Neural-network predictions for materials that may not exist (not calculations)

We ran ML-r2SCAN on AuGeSiCa₃ (No. 8) and found that its DFT+SOC formation energy is -0.71 eV atom⁻¹.